Learned estimates of DFT results for possibly hypothetical materials (not simulated directly).

Calculations on a-La₀.₅₈Ta₀.₃₃Al₀.₀₉O₁.₈₃ with ML-r2SCAN+rVV10 (remark: a learned potential made the glass) yield an average coordination number of the cations of 6.49.
With ML-DFT (r2SCAN), we obtain for monoclinic Li₂CN₂ (P2₁/c, #14) (300 K) a heat-capacity-weighted phonon–phonon linewidth in per cent of frequency of 2.40.
Calculations on Zr8Sn2C3N3 (P-3m1) with ML-DFT (r2SCAN) yield a solar energy absorption of an opaque layer of 41.0 %.
With ML-DFT (r2SCAN), we obtain for hexagonal MgNi₃Ge₂ (P6/mmm, #191) a CIE 1976 lightness of 78.8.
Calculations on cubic Y₁₂MgCu₆ (Im-3, #204) with ML-DFT (r2SCAN) yield a 633 nm reflectance of 56.5 %.
Calculations on the (11-23) surface of rhombohedral As₂TeSe₂ (R3m, #160) with ML-DFT (r2SCAN) yield an estimated E_gap at the surface of 0.63 eV.
With ML-r2SCAN+rVV10, we obtain for Ge5As3 (I4/mcm) (remark: probably metallic, and in good metals electrons carry most of the heat) a minimum lattice thermal conductivity of 0.630 W/m-K.
Calculations on monoclinic BaHgS₂ (Cm, #8) with ML-DFT (r2SCAN) yield an abs(d_h) of 3.65 pC/N.
With ML-DFT (r2SCAN), we obtain for RbNTeO3F4 (P-1) a transverse sound velocity of 1.39 km/s.
Calculations on orthorhombic La₃GaC₃ (Pmma, #51) with ML-r2SCAN+rVV10 yield an average sound speed v_avg of 2.61 km/s.
With ML-DFT (r2SCAN), we obtain for hexagonal Y₃IrGa₅ (P-62m, #189) an energy of the lowest-lying plasmon of 14.6 eV.
With ML-hybrid DFT (HSE06), we obtain for the (10-14) surface of rhombohedral LaCaPO (R-3m, #166) (from the bulk band edges) a CBM depth below vacuum of 1.79 eV.
With ML-hybrid DFT (HSE06), we obtain for trigonal Li₂Be₁₃Se₁₄ (P3m1, #156) an estimated minimum direct band gap of 3.46 eV.
Calculations on monoclinic Zr₂Ag₂In₃ (C2/m, #12) with ML-DFT (r2SCAN) yield a 550 nm reflectance of 50.3 %.
With ML-r2SCAN+U and HSE06, we obtain for ScGa2O4 (Pm) a maximum piezoelectric strain constant in shear of 18.4 pC/N.
Calculations on hexagonal Eu₃Y₃Cu₆O₁₆ (P6₃/mcm, #193) with ML-DFT (r2SCAN) yield a crystal density of 6.54 g/cm3.
With ML-r2SCAN+rVV10 shifted to the HSE06 gap, we obtain for C5H7N3S (P21/c) a refractive index n (λ → ∞) of 1.82.
Calculations on PtSnSe (Pca21) with ML-DFT (r2SCAN) yield a maximum piezoelectric strain constant in shear of 3.5 pC/N.
With ML-DFT (r2SCAN), we obtain for monoclinic Cu₂MoO₃ (P2₁, #4) a ΔH_f (incl. SOC) of -1.33 eV per atom.
Calculations on rhombohedral Ba₂Pb₂ZrO₆ (R-3, #148) with ML-DFT (r2SCAN) yield an ω_max of 687 cm⁻¹.
Calculations on rhombohedral CaLa₂Ga₁₄Ni₇Pt₈ (R3, #146) with ML-DFT (r2SCAN) yield a 633 nm reflectance of 56.5 %.
Calculations on orthorhombic ScIr₂B₃ (Cmcm, #63) with ML-DFT (r2SCAN) yield a mean atomic volume of 11.1 A^3/atom.
Calculations on monoclinic Au₃HSe₂O₈ (C2/m, #12) with ML-hybrid DFT (HSE06) yield a clamped-ion polarisability of 25.8 Å³ per formula unit.
Calculations on Mg2Cd4Ga5 (Immm) with ML-DFT (r2SCAN) yield a reflectivity at the bottom of the spectral dip of 79.8 %.